ML-r²SCAN gives the amorphous ZrO₂–crystalline Hf₃W interface, interfacial oxygen 4.5 nm⁻² (remark: a learned potential made the glass) an unrelaxed work of adhesion of 3.9 J/m². ML-r²SCAN predicts that the amorphous SiO₂–Cr₃Re interface (remark: a learned potential made the glass) has an unrelaxed work of adhesion of 1.7 J/m². ML-r²SCAN predicts that the amorphous HfO₂–crystalline NbIr interface, interfacial oxygen 2 nm⁻² (remark: a learned potential made the glass) has an unrelaxed work of adhesion of 3.9 J/m². ML-r²SCAN predicts that the amorphous SiO₂–Ru₃W interface (remark: a learned potential made the glass) has an unrelaxed work of adhesion of 1.0 J/m². ML-r²SCAN gives the amorphous ZrO₂–largely disordered In₃Ti interface (remark: a learned potential made the glass) an unrelaxed work of adhesion of 1.5 J/m². ML-r²SCAN predicts that the amorphous HfSiO₄–W₃Pb interface (remark: a learned potential made the glass) has an unrelaxed work of adhesion of 0.3 J/m². ML-r²SCAN predicts that YMo on amorphous HfO2 (remark: a learned potential made the glass) has an unrelaxed work of adhesion of 3.3 J/m². ML-r²SCAN gives the amorphous Al₂O₃–crystalline Ru₃NbN₄ interface (remark: a learned potential made the glass) an unrelaxed work of adhesion of 1.5 J/m². ML-r²SCAN predicts that crystalline NbZrN2 on amorphous Al2O3 (remark: a learned potential made the glass) has an unrelaxed work of adhesion of 1.2 J/m². ML-r²SCAN gives the amorphous ZrO₂–crystalline MoTaC₂ interface, interfacial oxygen 2 nm⁻² (remark: a learned potential made the glass) an unrelaxed work of adhesion of 3.4 J/m². ML-r²SCAN predicts that SbTi on amorphous HfO2 (remark: a learned potential made the glass) has an unrelaxed work of adhesion of 1.4 J/m². ML-r²SCAN predicts that the amorphous HfO₂–W₃Pb interface (remark: a learned potential made the glass) has an unrelaxed work of adhesion of 0.5 J/m². ML-r²SCAN gives CoPt on amorphous ZrO2 with 7 O/nm² between them (remark: a learned potential made the glass) an unrelaxed work of adhesion of 2.5 J/m². ML-r²SCAN gives Mg3Mo on amorphous ZrO2 (remark: a learned potential made the glass) an unrelaxed work of adhesion of 2.0 J/m². ML-r²SCAN gives the amorphous HfO₂–Os₃Ru interface (remark: a learned potential made the glass) an unrelaxed work of adhesion of 2.2 J/m². ML-r²SCAN predicts that the amorphous Al₂O₃–PbRe interface (remark: a learned potential made the glass) has an unrelaxed work of adhesion of 0.2 J/m². ML-r²SCAN predicts that crystalline W3Rh on amorphous HfSiO4 with 2 O/nm² between them (remark: a learned potential made the glass) has an unrelaxed work of adhesion of 1.6 J/m². ML-r²SCAN gives TiTl on amorphous HfO2 with 2 O/nm² between them (remark: a learned potential made the glass) an unrelaxed work of adhesion of 2.5 J/m². ML-r²SCAN predicts that the amorphous HfO₂–Ag₃Zn interface, interfacial oxygen 2 nm⁻² (remark: a learned potential made the glass) has an unrelaxed work of adhesion of 2.1 J/m². ML-r²SCAN predicts that the amorphous ZrO₂–W₃Ca interface, interfacial oxygen 4.5 nm⁻² (remark: a learned potential made the glass) has an unrelaxed work of adhesion of 3.1 J/m². ML-r²SCAN predicts that the amorphous ZrO₂–largely disordered Au₃Ca interface, interfacial oxygen 4.5 nm⁻² (remark: a learned potential made the glass) has an unrelaxed work of adhesion of 3.2 J/m². ML-r²SCAN predicts that BeOs on amorphous HfO2 (remark: a learned potential made the glass) has an unrelaxed work of adhesion of 3.3 J/m². ML-r²SCAN predicts that the amorphous ZrO₂–crystalline Ag₃Re interface (remark: a learned potential made the glass) has an unrelaxed work of adhesion of 0.9 J/m². ML-r²SCAN gives the amorphous HfSiO₄–Pt₃Bi interface, interfacial oxygen 4.5 nm⁻² (remark: a learned potential made the glass) an unrelaxed work of adhesion of 1.3 J/m².